Predictions of a model fitted to DFT for real and hypothetical materials (not first-principles results)

## TiAuSi in Pnma, Au and Ti on each other's sites, charge: 0
ML-r2SCAN results
ΔE for site exchange of a nearby atom pair: 1.66 eV

## Sr3Hf2ZrAs6 in C2/m, Zr and Hf on each other's sites, charge: 0
ML-r2SCAN results
ΔE for site exchange of a nearby atom pair: 0.05 eV

## LaLi2NaAs2 in P-3m1, paired Na-on-La and La-on-Na antisites, charge: 0
ML-r2SCAN results
ΔE for site exchange of a nearby atom pair: 1.33 eV

## TiRaN2 in Cmce, paired Ti-on-Ra and Ra-on-Ti antisites, charge: 0
ML-r2SCAN results
ΔE for site exchange of a nearby atom pair: 5.76 eV

## Ca2ZnZrS5 in Cmc21, Zr and Zn on each other's sites, charge: 0
ML-r2SCAN results
ΔE for site exchange of a nearby atom pair: 1.28 eV

## Pd4Tl3 in R-3, Pd and Tl on each other's sites, charge: 0
ML-r2SCAN results
ΔE for site exchange of a nearby atom pair: 1.19 eV

## BiSc2TeS4O4 in I-4m2, paired Te-on-O and O-on-Te antisites, charge: 0
ML-r2SCAN results
ΔE for site exchange of a nearby atom pair: 3.92 eV

## C6H7AuN4 in P-1, paired Au-on-C and C-on-Au antisites, charge: 0
ML-r2SCAN results
ΔE for site exchange of a nearby atom pair: 2.86 eV

## La3SbO7 in P-1, paired La-on-Sb and Sb-on-La antisites, charge: 0
ML-r2SCAN results
ΔE for site exchange of a nearby atom pair: 2.18 eV

## LaSeF in Pca2_1, paired Se-on-La and La-on-Se antisites, charge: 0
ML-r2SCAN results
ΔE for site exchange of a nearby atom pair: 7.50 eV

## Zr3PtO8 in P2_12_12_1, paired Pt-on-Zr and Zr-on-Pt antisites, charge: 0
ML-r2SCAN results
ΔE for site exchange of a nearby atom pair: 1.38 eV

## BaIr4Sn6 in I-42m, Ba and Sn on each other's sites, charge: 0
ML-r2SCAN results
ΔE for site exchange of a nearby atom pair: 2.93 eV

## Ti3Te4 in P6_3/m, paired Ti-on-Te and Te-on-Ti antisites, charge: 0
ML-r²SCAN+rVV10 results
ΔE for site exchange of a nearby atom pair: 5.98 eV

## Sc4Hf3As3N3 in P-43m, paired As-on-Sc and Sc-on-As antisites, charge: 0
ML-r2SCAN results
ΔE for site exchange of a nearby atom pair: 5.71 eV

## Cu12Al3Ge in Pm-3m, paired Ge-on-Cu and Cu-on-Ge antisites, charge: 0
ML-r2SCAN results
ΔE for site exchange of a nearby atom pair: 0.38 eV

## GaIn7Ti4Ca4O24 in P1, paired In-on-Ca and Ca-on-In antisites, charge: 0
ML-r²SCAN+U results
ΔE for site exchange of a nearby atom pair: 0.59 eV